Estimated by a model fitted to DFT

With ML-HSE06, we obtain for interstitial F next to interstitial Na in 4H-SiC (space group P63mc) (remark: shallow levels aren't counted) a (2+/0) CTL above the VBM of 0.57 eV.
With ML-estimated HSE06, we obtain for C on O's site next to interstitial Cu in HfO2 (space group Pca21) (remark: shallow levels aren't counted) a (5+/3+) CTL above the VBM of 2.67 eV.
Calculations on the (Sn_Zr–Nb_Zr) defect complex in baddeleyite (ZrO2) with ML-HSE06 yield an E_b (Fermi energy at mid-gap, positive if bound) of 0.12 eV.
With ML-estimated HSE06, we obtain for the (Ni_i–P_O) defect complex in sapphire (Al2O3) (remark: shallow levels aren't counted) a (7+/5+) CTL above the VBM of 0.11 eV.